ML-r2SCAN with HSE06's shift predicts that amorphous Ni80Zn12Ta8 oxide (remark: a learned potential made the glass; this method failed a lab check) has an estimated Tauc gap energy E_T of 4.00 eV.

ML-r2SCAN with HSE06's shift predicts that amorphous B40P34Zr18Si8 oxide (remark: a learned potential made the glass; this method failed a lab check) has an estimated Tauc gap energy E_T of 5.96 eV.

ML-r2SCAN with HSE06's shift predicts that amorphous Ni52Y38B10 oxide (remark: a learned potential made the glass; this method failed a lab check) has an estimated Tauc gap energy E_T of 4.28 eV.

ML-r2SCAN with HSE06's shift gives amorphous Ti39Si34V27 oxide (remark: a learned potential made the glass; this method failed a lab check) an estimated Tauc gap energy E_T of 4.19 eV.

ML-r2SCAN with HSE06's shift gives amorphous Mg-Bi-O (cation ratio Mg:Bi = 87:13) (remark: a learned potential made the glass; this method failed a lab check) an estimated Tauc gap energy E_T of 3.50 eV.

ML-r2SCAN with HSE06's shift predicts that amorphous tantalum hafnium aluminum oxide (Ta0.42Hf0.32Al0.26O2.08) (remark: a learned potential made the glass; this method failed a lab check) has an estimated Tauc gap energy E_T of 4.90 eV.

ML-r2SCAN with HSE06's shift gives amorphous Sb31S69 (remark: a learned potential made the glass; this method failed a lab check) an estimated Tauc gap energy E_T of 1.77 eV.

ML-r2SCAN with HSE06's shift gives amorphous germanium zinc hafnium oxide (Ge0.69Zn0.2Hf0.11O1.8) (remark: a learned potential made the glass; this method failed a lab check) an estimated Tauc gap energy E_T of 4.18 eV.